Surrogate-model predictions

bixbyite In$_{2}$O$_{3}$ in Ia$\bar{3}$, Mo-H pair (Mo$_{\mathrm{In}}$–H$_{\mathrm{i}}$)
functional: surrogate HSE06
complex binding energy (energy released on pairing) for Mo$_{\mathrm{In}}$[2+] + H$_{\mathrm{i}}$[1+] ⇌ (Mo$_{\mathrm{In}}$-H$_{\mathrm{i}}$)[3+]: -0.63 eV

hexagonal La$_{2}$O$_{3}$ in P$\bar{3}$m1, Cu-Mg pair (CuLa–MgLa)
functional: ML-predicted HSE06
complex binding energy (energy released on pairing) for Cu$_{\mathrm{La}}$[4-] + Mg$_{\mathrm{La}}$[1-] ⇌ (Cu$_{\mathrm{La}}$-Mg$_{\mathrm{La}}$)[5-]: -0.09 eV

monoclinic ZrO2 in P21/c, In on Zr's site next to La on Zr's site
functional: ML-HSE06
complex binding energy (energy released on pairing) for In$_{\mathrm{Zr}}$[1+] + La$_{\mathrm{Zr}}$[0] ⇌ (In$_{\mathrm{Zr}}$-La$_{\mathrm{Zr}}$)[1+]: 1.27 eV

rutile GeO$_{2}$ in P4$_{2}$/mnm, Sn-F pair (Sn$_{\mathrm{Ge}}$–F$_{\mathrm{i}}$)
functional: ML-predicted HSE06
complex binding energy (energy released on pairing) for Sn$_{\mathrm{Ge}}$[0] + F$_{\mathrm{i}}$[0] ⇌ (Sn$_{\mathrm{Ge}}$-F$_{\mathrm{i}}$)[0]: 0.11 eV

β-Si$_{3}$N$_{4}$ in P6$_{3}$/m, Cd-O pair (CdSi–ON)
functional: surrogate HSE06
complex binding energy (energy released on pairing) for Cd$_{\mathrm{Si}}$[1-] + O$_{\mathrm{N}}$[1+] ⇌ (Cd$_{\mathrm{Si}}$-O$_{\mathrm{N}}$)[0]: 1.74 eV

alpha-Al2O3 in R-3c, La on Al's site next to interstitial Ni
functional: estimated HSE06
complex binding energy (energy released on pairing) for La$_{\mathrm{Al}}$[0] + Ni$_{\mathrm{i}}$[1-] + e⁻ ⇌ (La$_{\mathrm{Al}}$-Ni$_{\mathrm{i}}$)[2-]: 0.71 eV

B1 MgO, B-Na pair (B$_{\mathrm{Mg}}$–Na$_{\mathrm{i}}$)
functional: estimated HSE06
complex binding energy (energy released on pairing) for B$_{\mathrm{Mg}}$[2-] + Na$_{\mathrm{i}}$[1+] + e⁻ ⇌ (B$_{\mathrm{Mg}}$-Na$_{\mathrm{i}}$)[2-]: 1.92 eV

zinc-blende SiC, Sn-Sn pair (SnSi–SnSi)
functional: ML-predicted HSE06
complex binding energy (energy released on pairing) for Sn$_{\mathrm{Si}}$[0] + Sn$_{\mathrm{Si}}$[0] ⇌ (Sn$_{\mathrm{Si}}$-Sn$_{\mathrm{Si}}$)[0]: -0.19 eV

HfO$_{2}$ in Pca2$_{1}$, C-Lu pair (CO–LuHf)
functional: ML-estimated HSE06
complex binding energy (energy released on pairing) for n-type limit, E$_{F}$ = E$_{c}$: -0.62 eV

alpha-SnO in P4/nmm, La-vacancy pair (LaSn–VO)
functional: surrogate HSE06
complex binding energy (energy released on pairing) for La$_{\mathrm{Sn}}$[1-] + V$_{\mathrm{O}}$[1+] ⇌ (La$_{\mathrm{Sn}}$-V$_{\mathrm{O}}$)[0]: 0.6 eV

hexagonal BN, P-Sr pair (PB–SrB)
functional: ML-predicted HSE06
complex binding energy (energy released on pairing) for n-type limit, E$_{F}$ = E$_{c}$: 0.55 eV

molybdenite (MoS$_{2}$) in P6$_{3}$/mmc, Cr-F pair (Cr$_{\mathrm{i}}$–F$_{\mathrm{i}}$)
functional: estimated HSE06
complex binding energy (energy released on pairing) for Cr$_{\mathrm{i}}$[1+] + F$_{\mathrm{i}}$[1-] ⇌ (Cr$_{\mathrm{i}}$-F$_{\mathrm{i}}$)[0]: 0.58 eV

InGaZnO4 in P2/m, Li on Zn's site next to Sc on Zn's site, an ordered alloy
functional: ML-HSE06
complex binding energy (energy released on pairing) for Li$_{\mathrm{Zn}}$[1-] + Sc$_{\mathrm{Zn}}$[1+] ⇌ (Li$_{\mathrm{Zn}}$-Sc$_{\mathrm{Zn}}$)[0]: 0.49 eV

low quartz (SiO$_{2}$), F-Zn pair (FO–ZnSi)
functional: estimated HSE06
complex binding energy (energy released on pairing) for neutral pair from neutral constituents: 6.48 eV

diamond cubic Si in Fd-3m, S on Si's site next to interstitial Mn
functional: ML-predicted HSE06
complex binding energy (energy released on pairing) for S$_{\mathrm{Si}}$[0] + Mn$_{\mathrm{i}}$[0] ⇌ (S$_{\mathrm{Si}}$-Mn$_{\mathrm{i}}$)[0]: 1.5 eV

zinc-blende GaAs, Ti-As pair (Ti$_{\mathrm{Ga}}$–As$_{\mathrm{i}}$)
functional: surrogate HSE06
complex binding energy (energy released on pairing) for Ti$_{\mathrm{Ga}}$[1+] + As$_{\mathrm{i}}$[1+] ⇌ (Ti$_{\mathrm{Ga}}$-As$_{\mathrm{i}}$)[2+]: 0.15 eV

wurtzite GaN, Sb-Sn pair (SbGa–SnGa)
functional: surrogate HSE06
complex binding energy (energy released on pairing) for neutral pair from neutral constituents: -0.35 eV

diamond (C), Ga-S pair (GaC–SC)
functional: ML-estimated HSE06
complex binding energy (energy released on pairing) for Ga$_{\mathrm{C}}$[1-] + S$_{\mathrm{C}}$[1+] ⇌ (Ga$_{\mathrm{C}}$-S$_{\mathrm{C}}$)[0]: 1.26 eV

diamond-cubic Ge in Fd$\bar{3}$m, B-Na pair (BGe–NaGe)
functional: ML-estimated HSE06
complex binding energy (energy released on pairing) for neutral pair from neutral constituents: 0.75 eV

rhombohedral LaAlO3 in R-3c, Hf on Al's site next to S on O's site
functional: estimated HSE06
complex binding energy (energy released on pairing) for neutral pair from neutral constituents: -0.01 eV

sinoite (Si$_{2}$N$_{2}$O), Cl-Se pair (ClN–SeO)
functional: ML-HSE06
complex binding energy (energy released on pairing) for neutral pair from neutral constituents: 0.54 eV

2H-WS$_{2}$, Ag-Hf pair (AgW–HfW)
functional: estimated HSE06
complex binding energy (energy released on pairing) for Ag$_{\mathrm{W}}$[1-] + Hf$_{\mathrm{W}}$[2-] ⇌ (Ag$_{\mathrm{W}}$-Hf$_{\mathrm{W}}$)[3-]: -0.36 eV

β-Ga$_{2}$O$_{3}$, Ti-H pair (Ti$_{\mathrm{Ga}}$–H$_{\mathrm{i}}$)
functional: ML-HSE06
complex binding energy (energy released on pairing) for Ti$_{\mathrm{Ga}}$[1+] + H$_{\mathrm{i}}$[1+] ⇌ (Ti$_{\mathrm{Ga}}$-H$_{\mathrm{i}}$)[2+]: -0.39 eV

wurtzite BeO in P6$_{3}$mc, Re-Ti pair (ReBe–TiBe)
functional: ML-estimated HSE06
complex binding energy (energy released on pairing) for Re$_{\mathrm{Be}}$[2+] + Ti$_{\mathrm{Be}}$[2+] ⇌ (Re$_{\mathrm{Be}}$-Ti$_{\mathrm{Be}}$)[4+]: -2.43 eV